Crystal, Symmetry, Functional, dip reflectance [%]
Zn24CdIn2Cu18, R-3, ML-r²SCAN, 68.5
Ba2NiRhZn6, Fm-3m, ML-r²SCAN, 35.5
Th35In5P8Se32, P-3, ML-r²SCAN, 23.5
ZrGd2Zn2Si2, R-3m, ML-r²SCAN+rVV10, 42.9